Properties predicted by machine learning for known or invented materials (not first-principles results).

We ran ML-r2SCAN+U and HSE06 on CaLaFeCrO₆ (space group Pc) and found that its optical permittivity ε_opt is 5.8. When Cs₂VAg₂Sn₃Sb₂S₁₂ (space group C2/c) is calculated with ML-r2SCAN and r2SCAN+rVV10, the optical permittivity ε_opt is 6.8. We ran ML-r2SCAN0 on Hf3Mg8O14 (space group P1) and found that its optical permittivity ε_opt is 3.1. We ran ML-r2SCAN and r2SCAN+rVV10 on VSF₃ (space group P2₁/c) and found that its optical permittivity ε_opt is 3.8. When BaSb₂O₆ (space group Cmcm) is calculated with ML-r2SCAN, the electronic dielectric permittivity εel (r2SCAN meta-GGA) is 3.6. When InGaS₃ (space group P6₁) is calculated with ML-r2SCAN, the optical permittivity ε_opt is 5.5. We ran ML-HSE06 on Ni3WO6 (space group Pa-3) and found that its optical permittivity ε_opt is 4.9. When Mg₇ZnSe₄S₄ (space group P3) is calculated with ML-r2SCAN and r2SCAN+rVV10, the optical permittivity ε_opt is 4.2.